Estimates for ideal, clean interfaces

When I4/mmm MoSi2(110) on P4/mbm Hf3Ge2(111) is calculated with estimated r²SCAN+rVV10, the work of separation is 3.54 J/m2.
When a hexagonal Be(0001)/cubic PbTiO₃(100) junction is calculated with estimated r²SCAN+rVV10 (remark: this method failed a lab check: work of separation), the work of separation is 1.27 J/m2.
We ran estimated r²SCAN+rVV10 on a cubic ThTe(111)/hexagonal Ti(101̄1) junction and found that its work of separation is 2.56 J/m2.
We ran estimated r²SCAN+rVV10 on a cubic Ni(100)/tetragonal AgAlTe₂(110) junction (remark: this method failed a lab check: work of separation) and found that its work of separation is 1.96 J/m2.
When a tetragonal Ta₃B₂(111)/rhombohedral RbHoO₂(101̄1) junction is calculated with estimated r²SCAN+rVV10 (remark: this method failed a lab check: work of separation), the work of separation is 1.75 J/m2.
We ran estimated r²SCAN+rVV10 on P4/mmm CoPt(001) on P42/nmc HfO2(100) (remark: this method failed a lab check: work of separation) and found that its work of separation is 1.83 J/m2.
When an Au(001) coating on B-terminated YB₂(0001) (aluminium diboride structure) is calculated with estimated r²SCAN+rVV10 (remark: this method has passed no lab check, and failed one on pairs that react), the work of separation is 3.32 J/m2.
We ran estimated r²SCAN+rVV10 on a cubic LaCd(111)/cubic ZrIr₃(100) junction and found that its work of separation is 3.9 J/m2.
When a cubic Rb₂S(110)/cubic MgSe₂(110) junction is calculated with estimated r²SCAN+rVV10, the work of separation is 0.66 J/m2.
We ran estimated r²SCAN+rVV10 on a cubic Th(111)/hexagonal YSF(0001) junction (remark: this method failed a lab check: work of separation) and found that its work of separation is 0.97 J/m2.
When Pm-3m Sc3InN(110) on R-3m KLaO2(0001) is calculated with estimated r²SCAN+rVV10 (remark: this method failed a lab check: work of separation), the work of separation is 0.47 J/m2.
When a cubic Ta₃Al₂C(110)/cubic Tl₂PtCl₆(110) junction is calculated with estimated r²SCAN+rVV10 (remark: this method failed a lab check: work of separation), the work of separation is 1.74 J/m2.
When a cubic LaMg₃(110)/orthorhombic BaPd(010) junction is calculated with estimated r²SCAN+rVV10, the work of separation is 1.02 J/m2.
We ran estimated r²SCAN+rVV10 on a cubic LiBr(100)/tetragonal AuI(001) junction and found that its work of separation is 0.18 J/m2.
When a cubic CuAu₃(100)/orthorhombic In₄Se₃(100) junction is calculated with estimated r²SCAN+rVV10 (remark: this method failed a lab check: work of separation), the work of separation is 1.49 J/m2.
When a cubic Fe(100)/hexagonal YSi₂(112̄0) junction is calculated with estimated r²SCAN+rVV10, the work of separation is 3.5 J/m2.
We ran estimated r²SCAN+rVV10 on a hexagonal Be(101̄0)/orthorhombic CuSe₂(010) junction and found that its work of separation is 1.43 J/m2.
We ran estimated r²SCAN+rVV10 on a cubic YRh₂(100)/tetragonal WSi₂(110) junction and found that its work of separation is 3.75 J/m2.
When a trigonal Ni₂In₃(101̄0)/orthorhombic CaBr₂(100) junction is calculated with estimated r²SCAN+rVV10 (remark: this method failed a lab check: work of separation), the work of separation is 0.36 J/m2.
When Pm-3m LaAlO3(110) on Fm-3m K2Pt(111) is calculated with estimated r²SCAN+rVV10, the work of separation is 0.44 J/m2.
We ran estimated r²SCAN+rVV10 on a cubic MgIn₂S₄(100)/tetragonal Ag₂ZnSnS₄(001) junction and found that its work of separation is 0.52 J/m2.
When a cubic Ag(110)/tetragonal LaCuOS(001) junction is calculated with estimated r²SCAN+rVV10 (remark: this method failed a lab check: work of separation), the work of separation is 1.65 J/m2.
When an orthorhombic NiSi(001)/cubic PtAs₂(110) junction is calculated with estimated r²SCAN+rVV10 (remark: this method failed a lab check: work of separation), the work of separation is 2.47 J/m2.
We ran estimated r²SCAN+rVV10 on a cubic V₃Sb(111)/hexagonal Os(0001) junction and found that its work of separation is 5.42 J/m2.